Rough figures, taken from calculations and perturbed at random

According to approximate HSE06, a vacancy on the aluminum site in α-Al2O3 (remark: v_Al(+2) can rearrange into a lower defect; the host may rearrange around v_Al(+2); the host may rearrange around v_Al(+1); v_Al can rearrange into a lower defect) has a transition level below conduction band (+2/+1) of 7.84 eV.
According to approximate HSE06, a nearest-neighbor pair of interstitial fluorine and a C_O substitution in monoclinic ZrO2 (remark: C_O–F_i(+4) can rearrange into a lower defect; C_O–F_i can rearrange into a lower defect; F_i can rearrange into a lower defect) has a reaction energy gain for C_O(+5) + F_i(-1) → C_O–F_i(+4) of 2.5 eV.
According to approximate HSE06, a complex of boron substituting for silicon and an extra, interstitial oxygen atom in 4H-SiC (remark: B_Si–O_i can rearrange into a lower defect) has a defect-pair binding energy for B_Si(-1) + O_i(+1) → B_Si–O_i(0) of 2.18 eV.
According to approximate HSE06, a nearest-neighbor pair of substitutional Y on the Hf sublattice and Mg substituting for Hf in monoclinic HfO2 (P21/c) (remark: the host may rearrange around Mg_Hf(+1)) has a binding energy (positive if they attract) (Mg_Hf(+1) + Y_Hf(-1) → Mg_Hf–Y_Hf(0)) of 0.77 eV.
According to approximate HSE06, C on N's site next to In on Ga's site in wurtzite GaN has a 0/-1 thermodynamic level below the CBM of 2.13 eV.
At the approximate HSE06 level, a vacancy left by a missing O atom in the first coordination shell of a single Mg atom replacing Si in α-quartz SiO2 shows a complex binding energy for total charge -2 of 0.15 eV.
According to approximate HSE06, N at an O site paired with a missing O atom in hexagonal La2O3 (remark: a level of v_O(-1) may be missing; a level of N_O–v_O may be missing) has a binding energy (positive if they attract) (N_O(-1) + v_O(-1) → N_O–v_O(-2)) of -0.13 eV.
At the approximate HSE06 level, a complex of P on the Se sublattice and the Mo_W substitutional defect at nearest-neighbour separation in bulk 2H-WSe2 shows a binding energy, neutral complex from neutral partners of -0.15 eV.
According to approximate HSE06, the Sn-on-Si substitution in the first coordination shell of the Sn-on-Si substitution in diamond cubic Si (Fd-3m) has a binding energy (attraction positive) for Sn_Si(0) + Sn_Si(0) → Sn_Si–Sn_Si(0) of 0.24 eV.